A fitted model's guesses for known or invented materials (not simulated directly):

The point defect V_{O}^{0} in ferroelectric orthorhombic HfO2 (O-rich regime) was studied in ML-r2SCAN meta-GGA, where its E_form equals 6.68 eV. a Hf5Sn3/GaN (10-10) Schottky contact was studied in ML-r2SCAN with HSE06 band edges (remark: this method failed a lab check), where its Schottky barrier Φn equals 0.62 eV. CoRh5Ir2 in I4/mmm was studied in ML-r2SCAN meta-GGA, where its estimated electronic band gap equals 0.00 eV. Within ML-r2SCAN meta-GGA, the (101) surface of V8AlC4 in C2/m is found to have a workfunction of 4.08 eV.